Estimates for ideal, clean interfaces

Crystal	Theory	Remark	Interfacial work of separation [J m⁻²]
CaAg (010) grown on YB₁₂ (111)	estimated r2SCAN+rVV10	-	2.76
MgTiO₃ (10−14) (ilmenite structure) with an Ir (111) overlayer	estimated r2SCAN+rVV10	this method failed a lab check: a work of adhesion's change between two substrates	1.24
NbP (001) grown on NdPO₄ (010)	estimated r2SCAN+rVV10	this method failed a lab check: work of separation	1.47
MoP (10-11) grown on BaCO₃ (001)	estimated r2SCAN+rVV10	this method failed a lab check: work of separation	0.56
Ti(0001) on PtCoO2(01−12) (delafossite structure)	estimated r2SCAN+rVV10	this method has passed no lab check, and failed one on pairs that react	5.17
Sc(0001) on PbF2(111) (fluorite structure)	estimated r2SCAN+rVV10	this method failed a lab check: a work of adhesion's change between two substrates	3.16
Fm-3m Pt(111) on Fd-3m HfMo2(100)	estimated r2SCAN+rVV10	-	5.85
V (110) grown on CsBr (110)	estimated r2SCAN+rVV10	this method failed a lab check: work of separation	0.55